Machine-learning estimates, not calculations

Q: What does ML-r²SCAN+rVV10 give for Pt(100) [Fm-3m] with a ZrH2(101) [I4/mmm] overlayer?
A: The interfacial work of separation is 4.43 J/m^2.